Estimated by a model fitted to DFT

At the surrogate r2SCAN level, the Cd_Mo-V_Mo pair in Mo (bcc) shows a migration energy of 1.61 eV.
According to surrogate r2SCAN, the interstitial Bi atom [+5] in YF3 (space group Pnma) (orthorhombic) has a migration barrier of 2.49 eV.
At the ML-r2SCAN level, interstitial Ta atoms with charge +2 in Si (diamond-cubic) shows an activation energy for migration of 2.27 eV.
At the surrogate HSE06 level, Ge in interstitial configuration in the +4 charge state in BN (zinc-blende) shows a rate-limiting migration barrier of 3.3 eV.
According to estimated r2SCAN, Na migration by the interstitial mechanism in GaP (space group F-43m) (zinc-blende, charge +1) has a migration barrier of 1.07 eV.
At the estimated r2SCAN level, mobile interstitial Ti in the +1 charge state in AlN (space group P63mc) (wurtzite) shows an activation energy for migration of 2.17 eV.
At the ML-HSE06 level, the +2 state of Cd on interstitial sites in GeO2 (space group P3121) (α-quartz) shows a kinetic barrier to long-range diffusion of 0.26 eV.
According to estimated r2SCAN, diffusing Al interstitials, q = +3 in ZnS (zinc-blende) has a migration barrier of 1.58 eV.
At the ML-HSE06 level, W_int carrying total charge +1 in garnet Y3Al5O12 shows an energy barrier for diffusion (excluding formation) of 1.29 eV.
According to surrogate r2SCAN, Re migration by the interstitial mechanism in GaAs (space group F-43m) (zinc-blende, charge -1) has a kinetic barrier to long-range diffusion of 1.15 eV.
According to ML-estimated r2SCAN, Pt migration by the interstitial mechanism in ZrSiO4 (space group I41/amd) (zircon-type, charge +2) has a diffusion barrier of 1.06 eV.
At the ML-r2SCAN level, Mn on interstitial sites in the +1 charge state in ZrO2 (space group P21/c) (monoclinic) shows an activation energy for migration of 2.86 eV.